Estimates for ideal, clean interfaces

Calculations on a CaAl4O7(110) [C2/c]/RbAlF4(100) [P4/mbm] junction with ML-estimated r²SCAN+rVV10 yield a work of separation per unit area of 1.37 J m-2.
With ML-estimated r²SCAN+rVV10, we obtain for a TiGa3(112) [I4/mmm]/HoRh(110) [Pm-3m] junction a work of separation per unit area of 2.7 J m-2.
Calculations on P42/mnm RuO2(110) on I41/amd HfSiO4(100) with ML-estimated r²SCAN+rVV10 (remark: this method failed a lab check: work of separation) yield a work of separation per unit area of 0.87 J m-2.
Calculations on a HfTe2(0001) [P-3m1]/PtAl(111) [P2_13] junction with ML-estimated r²SCAN+rVV10 yield a work of separation per unit area of 1.32 J m-2.
With ML-estimated r²SCAN+rVV10, we obtain for Sc(0001) on V-ended V2AlC(0001) (211 MAX structure) (remark: this method has passed no lab check, and failed one on pairs that react) an interface separation energy of 3.92 J m-2.
Calculations on I4/m Nb5Te4(110) on P63/mmc CrSb(0001) with ML-estimated r²SCAN+rVV10 yield a work of separation per unit area of 1.14 J m-2.
Calculations on a Pd3Te2(110) [Cmcm]/Ti4O5(100) [I4/m] junction with ML-estimated r²SCAN+rVV10 yield a work of separation per unit area of 2.42 J m-2.
Calculations on R-3c FeBO3(10-14) on I4/mmm Ba2HfS4(001) with ML-estimated r²SCAN+rVV10 yield a work of separation per unit area of 0.6 J m-2.
With ML-estimated r²SCAN+rVV10, we obtain for CoAl(110) on LiF(110) (rock salt structure) (remark: this method failed a lab check: a work of adhesion's change between two substrates) an interface separation energy of 0.65 J m-2.
With ML-estimated r²SCAN+rVV10, we obtain for a CuAl(11-2) [C2/m]/Sc2C(01-11) [P-3m1] junction a work of separation per unit area of 2.67 J m-2.
Calculations on R-3m KLuS2(10-14) on P213 RuSi(110) with ML-estimated r²SCAN+rVV10 yield a work of separation per unit area of 0.87 J m-2.
With ML-estimated r²SCAN+rVV10, we obtain for a Pd3B(110) [Pnma]/In(110) [I4/mmm] junction a work of separation per unit area of 2.69 J m-2.
With ML-estimated r²SCAN+rVV10, we obtain for Pm-3n V3Sb(110) on Im-3m Li(110) a work of separation per unit area of 2.14 J m-2.
With ML-estimated r²SCAN+rVV10, we obtain for a Ni3S2(10-11) [R32]/SnF3(100) [Fm-3m] junction (remark: this method failed a lab check: work of separation) a work of separation per unit area of 0.43 J m-2.
Calculations on a Cu6Sn5(100) [C2/c]/HfTe3(001) [P2_1/m] junction with ML-estimated r²SCAN+rVV10 yield a work of separation per unit area of 0.74 J m-2.
With ML-estimated r²SCAN+rVV10, we obtain for a Nb2Se(001) [C2/m]/ZrGeO4(001) [I4_1/a] junction (remark: this method failed a lab check: work of separation) a work of separation per unit area of 1.02 J m-2.